However they are worded, all statements below give machine-learned estimates of the named method's results, not calculations or measurements. Some random noise has been added.

The ML-predicted r2SCAN+rVV10 value of the relaxed film-substrate work of separation for the Pd (001)/cubic perovskite-structured SrMoO3 (110) interface with 4.5 nitrogen atoms per square nanometre (remark: this method has passed no lab check, and failed one on pairs that react) is 1.6 J m⁻².
The ML-predicted DFT (r2SCAN) functional places the relaxed interfacial work of separation for the Ir (111)/ZrO2 (-111) (baddeleyite type) junction incorporating 6.8e14 atoms/cm² of zirconium (remark: not checked against measurements) at 1.9 J m⁻².
With ML-predicted DFT (r2SCAN), the relaxed adhesion energy (work per area to split the interface, minimized over which surface keeps the impurity) for the In (101)/SiC (11-20) (4H type) junction incorporating an amount of zirconium equivalent to 0.17 ML (remark: not checked against measurements) is 1.7 J m⁻².
With the ML-predicted r2SCAN+rVV10 functional, the relaxed film-substrate work of separation for the Au (111)/MnP-structured PdSi (111) interface after the addition of hydrogen at a dose of 1.4e15 cm^-2 (remark: this method has passed no lab check, and failed one on pairs that react) works out to 1.04 J m⁻².
According to ML-predicted DFT (r2SCAN), the relaxed work of adhesion for Pt (111)/delafossite-structured PtCoO2 (01-12) with an amount of oxygen equivalent to 0.80 ML between film and substrate (remark: not checked against measurements) equals about 1.0 J m⁻².
The value we adopt for the ML-predicted DFT (r2SCAN) relaxed work of separation (cost per unit area of detaching the film, with the impurity on the more favourable face) of the Al3Sc (111)/rutile-structured IrO2 (110) interface after the addition of a sheet density of 1.0e15 chlorine atoms per cm² (remark: not checked against measurements) is 2.43 J m⁻².
The interfacial work of separation obtained with ML-predicted r2SCAN+rVV10 for Bi (0001) on MnP-structured NiGe (011) with phosphorus at a coverage of 1.50 ML trapped beneath the film (remark: this method has passed no lab check, and failed one on pairs that react) is about 0.3 J m⁻².
ML-predicted r2SCAN+rVV10 relaxed work of adhesion for the Bi (0001)-on-Sc-terminated aluminium diboride-structured ScB2 (0001) interface carrying 9.9e14 sulfur atoms per square centimetre (remark: this method has passed no lab check, and failed one on pairs that react): 0.54 J m⁻².
This section concerns Tl (0001) bonded to Al-terminated aluminium diboride-structured AlB2 (0001) with fluorine at 8.6 atoms per nm² in between (remark: not checked against measurements), whose relaxed work of separation (impurity left on the energetically preferred surface) in ML-predicted DFT (r2SCAN) is 0.54 J m⁻².
The ML-predicted DFT (r2SCAN) data give the relaxed work of separation (cost per unit area of detaching the film, with the impurity on the more favourable face) for Cr (110) bonded to X2 oxyorthosilicate-structured Y2SiO5 (001) with 7.6 atoms of chlorine per square nanometre in between (remark: not checked against measurements) as 0.28 J m⁻².
System: shcherbinaite-structured V2O5 (001) covered first with a sheet density of 1.3e15 nitrogen atoms per cm² and then with Cu (111) (remark: not checked against measurements); functional: ML-predicted DFT (r2SCAN); relaxed separation work: about 0.2 J m⁻².
This section concerns fluorite-structured ThO2 (111) covered first with fluorine at 5.5 atoms per nm² and then with Rh (111) (remark: not checked against measurements), whose relaxed film-substrate work of separation in ML-predicted DFT (r2SCAN) is about 1.42 J m⁻².
As for Pd (001) on BaO-terminated cubic perovskite-structured BaTiO3 (001) with hydrogen at a coverage of 1/2 ML between them (remark: not checked against measurements), the relaxed film-substrate work of separation with ML-predicted DFT (r2SCAN) comes out at 0.6 J m⁻².
